Surrogate-model predictions

Task: estimate the ML-predicted r²SCAN+rVV10 result for a film of CuTe(001) on Ti(10-11).
Answer: ideal work of separation 2.22 J m-2

Task: estimate the ML-predicted r²SCAN+rVV10 result for I41md NbAs(103) on I41/a SrZnF4(112) (remark: this method failed a lab check: work of separation).
Answer: ideal work of separation 0.79 J m-2

Task: estimate the ML-predicted r²SCAN+rVV10 result for I41/amd YSi2(103) on I-42d AgInS2(101) (remark: this method failed a lab check: work of separation).
Answer: ideal work of separation 0.92 J m-2

Q: What does ML-predicted r²SCAN+rVV10 give for a film of PdHg(101) on Mo(110)?
A: The ideal work of separation is 3.43 J m-2.

Task: estimate the ML-predicted r²SCAN+rVV10 result for a film of FeCo(110) on Pd7Se2(001).
Answer: ideal work of separation 2.92 J m-2

Task: estimate the ML-predicted r²SCAN+rVV10 result for a film of PtO2(110) on YNiBi(100).
Answer: ideal work of separation 3.54 J m-2

Task: estimate the ML-predicted r²SCAN+rVV10 result for a film of HfTe3(001) on BaAg5(0001).
Answer: ideal work of separation 1.08 J m-2

Q: What does ML-predicted r²SCAN+rVV10 give for a film of NbB2(10-11) on FeSe2(001) (remark: this method failed a lab check: work of separation)?
A: The ideal work of separation is 1.68 J m-2.

Q: What does ML-predicted r²SCAN+rVV10 give for F-43m ScAuSn(110) on P21/m PbTi3O7(100)?
A: The ideal work of separation is 0.96 J m-2.

Task: estimate the ML-predicted r²SCAN+rVV10 result for a film of SiTe2(0001) on AgScO2(01-12) (remark: this method failed a lab check: work of separation).
Answer: ideal work of separation 0.41 J m-2

Task: estimate the ML-predicted r²SCAN+rVV10 result for P63/mmc MoSe2(0001) on Fm-3m GeTe(100).
Answer: ideal work of separation 0.34 J m-2

Q: What does ML-predicted r²SCAN+rVV10 give for a film of ZrSiS(001) on Co2Si(101)?
A: The ideal work of separation is 1.98 J m-2.

Task: estimate the ML-predicted r²SCAN+rVV10 result for a film of TiRu(110) on GaP(110) (remark: this method failed a lab check: work of separation).
Answer: ideal work of separation 2.96 J m-2

Task: estimate the ML-predicted r²SCAN+rVV10 result for I4/mmm Gd2BiO2(101) on I41/amd Sn(110).
Answer: ideal work of separation 0.7 J m-2

Q: What does ML-predicted r²SCAN+rVV10 give for P42/nmc ZrO2(100) on Fm-3m YN(100)?
A: The ideal work of separation is 2.09 J m-2.

Q: What does ML-predicted r²SCAN+rVV10 give for a film of Ti3Se4(10-10) on ScAlO3(100) (remark: this method failed a lab check: work of separation)?
A: The ideal work of separation is 1.47 J m-2.